Properties predicted by machine learning (not calculations)

La3Pr2Nb5S20 (P21/c) by ML-r2SCANh, of the electrons alone, at long wavelengths -> birefringence 0.14
Cs2LiAlF6 (Fm-3m) by ML-DFT (r2SCAN) -> birefringence 0.00